Approximate values from a learned model for known or invented materials

Compound; Space group; Method; Remark; Predicted band gap [eV]
Er₉Al₂Ru₃C₁₃; No. 71; ML-HSE06; 4f levels left out; 0.00
K₂Se₂O₇; No. 1; ML-HSE06; -; 5.40
Ca₃Ga₂Ge₃O₁₂ garnet; -; ML-G0W0 with spin-orbit coupling; -; 6.05
cubic perovskite CsZnF₃; -; ML-HSE06; -; 6.38
Sr₃Fe₂HfO₉; No. 164; ML-HSE06; -; 0.00
Sr₄BiV₆CrO₂₂; No. 1; ML-HSE06; -; 3.52
Ca₂V₂SnO₈; No. 156; ML-HSE06; -; 3.49
NaLiMg₄Sb₂O₂; No. 25; ML-G0W0 with spin-orbit coupling; -; 1.58
RbAgPbTeS₂; No. 63; ML-HSE06; -; 0.20
Sc16Si7GeSe40; C2/m; ML-DD-r2SCANH with spin-orbit coupling; -; 1.66
RbAgH3; I4/mmm; ML-DD-r2SCANH with spin-orbit coupling; -; 2.25
Rb2PrCl5; Pnma; ML-HSE06; 4f levels left out; 6.02